ML estimates for real and hypothetical materials.

When the Co7Ge3(010) surface in C2/m is calculated with ML-r2SCAN, the surface energy is 1.60 J m-2.
When the PdAg(110) surface in Pm-3m is calculated with ML-r2SCAN, the surface energy is 1.31 J m-2.
We ran ML-r2SCAN on the YAu(331) surface in Fm-3m and found that its surface energy is 1.12 J m-2.
When the ScTi7C4(100) surface in I4/mmm is calculated with ML-r2SCAN, the surface energy is 1.81 J m-2.